Predictions of a model fitted to DFT for possibly hypothetical materials (not calculations).

When ZnBe2As2 in I4/mmm, #139 is calculated with ML-r2SCANh, the low-frequency dielectric constant is 23.1. We ran ML-DFT (r2SCAN) on SrAcAl3O7 in Cmm2, #35 and found that its low-frequency dielectric constant is 10.2.